formula, space group, method, magnetisation [T]
Co2 Cr1 Sc1, "Cmcm, orthorhombic", ML-PBEsol, 0.28
Ni2 Pd5 Sc4 Sn4, "P-42m, tetragonal", ML-r2SCAN, 0.02